At the ML-r²SCAN level, the (110) surface of LaRhSn3 (Pm-3n) shows a surface energy per unit area of 0.77 J/m^2.

At the ML-r2SCAN+rVV10 level, Cs<sub>3</sub>RbLuAu<sub>3</sub>Se<sub>2</sub> (R-3m) shows an effective mass of electrons of 0.45 m_e.